A fitted model's guesses for possibly hypothetical materials (not first-principles results):

With ML-r2SCAN, we obtain for orthorhombic Ba2SnN2 (Cmce, orthorhombic) a Poisson's ratio (μ) of 0.29.
Calculations on monoclinic CdPt(PO4)2 (Cc, monoclinic) with ML-r2SCAN yield an unsigned hydrostatic piezo coefficient dh of 3.1 pC/N.